# Machine-learning estimates for possibly hypothetical materials (not simulated directly)

SrCa3Zr4S6N4 [C2/m], As on S's site by ML-HSE (remark: further charges may be stable) -> E(0/+1) - E_VBM 0.7 eV